crystalline ScTiN2 on amorphous HfSiO4 was studied in ML-DFT-r2SCAN (remark: a learned potential made the glass), where its unrelaxed W_sep equals 1.15 J m-2.
a-SiO₂ covered by Rh₃Hf was studied in ML-DFT-r2SCAN (remark: a learned potential made the glass), where its unrelaxed W_sep equals 1.12 J m-2.
a-ZrO₂ covered by Ta₃Pt was studied in ML-DFT-r2SCAN (remark: a learned potential made the glass), where its unrelaxed W_sep equals 3.63 J m-2.
a-SiO₂ covered by W₃Sb was studied in ML-DFT-r2SCAN (remark: a learned potential made the glass), where its unrelaxed W_sep equals 0.15 J m-2.
crystalline Sc3Hf on amorphous ZrO2 was studied in ML-DFT-r2SCAN (remark: a learned potential made the glass), where its unrelaxed W_sep equals 5.07 J m-2.
Within ML-DFT-r2SCAN, a-HfO₂ covered by crystalline W₃TiN₄ (remark: a learned potential made the glass) is found to have an unrelaxed W_sep of 2.39 J m-2.
Within ML-DFT-r2SCAN, a-SiO₂ covered by crystalline Mo₃Rh (remark: a learned potential made the glass) is found to have an unrelaxed W_sep of 1.56 J m-2.
Within ML-DFT-r2SCAN, a-Al₂O₃ covered by IrSr (remark: a learned potential made the glass) is found to have an unrelaxed W_sep of 1.94 J m-2.
a-Al₂O₃ covered by largely disordered WPt, interfacial oxygen 2 nm⁻² was studied in ML-DFT-r2SCAN (remark: a learned potential made the glass), where its unrelaxed W_sep equals 2.36 J m-2.
a-HfO₂ covered by crystalline NbZrPd₂, interfacial oxygen 7 nm⁻² was studied in ML-DFT-r2SCAN (remark: a learned potential made the glass), where its unrelaxed W_sep equals 3.71 J m-2.
a-HfSiO₄ covered by Rh₃Au was studied in ML-DFT-r2SCAN (remark: a learned potential made the glass), where its unrelaxed W_sep equals 0.57 J m-2.
Within ML-DFT-r2SCAN, a-HfSiO₄ covered by crystalline TaAlC₂ (remark: a learned potential made the glass) is found to have an unrelaxed W_sep of 1.37 J m-2.
a-ZrO₂ covered by crystalline HfN, interfacial oxygen 4.5 nm⁻² was studied in ML-DFT-r2SCAN (remark: a learned potential made the glass), where its unrelaxed W_sep equals 5.53 J m-2.
a-Al₂O₃ covered by crystalline Ag₃Cu, interfacial oxygen 4.5 nm⁻² was studied in ML-DFT-r2SCAN (remark: a learned potential made the glass), where its unrelaxed W_sep equals 2.46 J m-2.
Within ML-DFT-r2SCAN, a-Al₂O₃ covered by Ba₃Ti (remark: a learned potential made the glass) is found to have an unrelaxed W_sep of 2.59 J m-2.
a-Al₂O₃ covered by Al₃Y was studied in ML-DFT-r2SCAN (remark: a learned potential made the glass), where its unrelaxed W_sep equals 1.78 J m-2.